About these data: all values are estimated by a machine-learned model of the named method and are neither calculated nor measured. Some random noise has been added.

In the ML-estimated HSE06 description of a single S atom replacing Si and a single Te atom replacing Si in adjacent positions in the silicon lattice (remark: all defects neutral), the defect-pair binding energy is 1.86 eV.
The entry for Cd on the Ge sublattice directly beside W occupying one Si site in SiGe (F-43m) records the ML-estimated HSE06 pair binding energy (neutral charge states, negative if unbound) as 0.1 eV.
[ML-estimated HSE06] The binding energy (neutral pair relative to its separate neutral parts, positive if bound) for the Li_Si substitutional defect next to Ta at an interstitial site in SiGe, ordered as zinc blende (the real alloy is random) is 2.3 eV.
The ML-estimated HSE06 data give the association energy (energy released on pairing, with all species neutral) for silicon with the Pt_i defect sitting right next to the Li interstitial as 1.3 eV.
We consider an extra Cr atom between lattice sites held at the Sn3V complex in germanium, for which the ML-estimated HSE06 interstitial binding energy (relative to the existing neutral cluster and a distant neutral interstitial, positive if bound) is 2.0 eV.
Question: For Cr substituting for Ge immediately neighbouring one Ru atom in place of a host Si atom in SiGe, ordered as zinc blende (the real alloy is random), what is the defect-pair binding energy (all species neutral, positive for attraction) in ML-estimated HSE06? Answer: 1.7 eV.
For Mo at an interstitial site paired with an interstitial Na atom at nearest-neighbour distance in Si, the ML-estimated HSE06 association energy (energy released on pairing, with all species neutral) is 1.2 eV.
For interstitial S and the Pt_Ge substitutional defect on neighbouring sites in SiGe (F-43m), the neutral-pair binding energy at the ML-estimated HSE06 level of theory is 0.31 eV.
Based on ML-estimated HSE06, the defect-pair binding energy (all species neutral, positive for attraction) for a defect pair in SiGe, ordered as zinc blende (the real alloy is random) with Sb at a site normally held by Si next to the Au_Ge substitutional defect is estimated at 1.1 eV.
As for a single Cr atom replacing Si and the Nb_i defect in adjacent positions in the SiGe (F-43m) lattice, the binding energy (separated minus paired, all defects neutral) with ML-estimated HSE06 comes out at 2.6 eV.
For a vacancy with two Si and two N on neighbouring lattice sites in Ge (remark: all defects neutral), the ML-estimated HSE06 total vacancy-dopant binding energy is about 3.1 eV.
The total binding energy that ML-estimated HSE06 assigns to a complex of one vacancy and two In and two Bi on adjoining lattice sites in Ge (Fd-3m) (remark: all defects neutral) is 4.9 eV.
The ML-estimated HSE06 result for the neutral complex binding energy of substitutional Sc on the Si site directly beside Sn on a host lattice site in silicon is 0.69 eV.
In this work, the pair binding energy (neutral charge states, negative if unbound) for the nearest-neighbour configuration of a substitutional Zr atom and the Pt_i defect in germanium at the ML-estimated HSE06 level is 2.5 eV.
